Estimated by a model fitted to DFT

* cubic TbHg(111)/rhombohedral ZnTiO3(0001) stack: ML-estimated r²SCAN+rVV10 (remark: this method failed a lab check: work of separation) work of separation W_sep 2.8 J m⁻²
* L12 Ni3Si(111)/trigonal CaMg2Bi2(0001) stack: ML-estimated r²SCAN+rVV10 (remark: this method failed a lab check: work of separation) work of separation W_sep 1.9 J m⁻²